1L-Sb2Te3 supported on Re (0001) | ML-r²SCAN+rVV10 | unrelaxed work of separation: 1.78 J/m²
1L-SnS2 supported on W (111) | ML-r²SCAN+rVV10 | unrelaxed work of separation: 7.79 J/m²
monolayer GaTe on WSi2(110) | ML-r²SCAN+rVV10 | unrelaxed work of separation: 0.87 J/m²
1L-HfS2 supported on NiTe2 | ML-r²SCAN+rVV10 | unrelaxed work of separation: 0.28 J/m²
monolayer Bi2Te3 on Ca2N | ML-r²SCAN+rVV10 | unrelaxed work of separation: 2.00 J/m²
1L-GaS supported on Ag (111) | ML-r²SCAN+rVV10 | unrelaxed work of separation: 0.44 J/m²
monolayer h-BN on Hf(0001) | ML-r²SCAN+rVV10 | unrelaxed work of separation: 1.55 J/m²
1L-GaSe supported on RhTe2 | ML-r²SCAN+rVV10 | unrelaxed work of separation: 0.26 J/m²